Learned estimates of DFT results for real and hypothetical materials (not calculations).

Crystal; Space group; Theory; E [GPa]
monoclinic dilithium selenide (Li2Se); C2/m; ML-r2SCAN meta-GGA; 45.6
monoclinic Fe2Zr2Si2C; C2/m; ML-r2SCAN meta-GGA; 265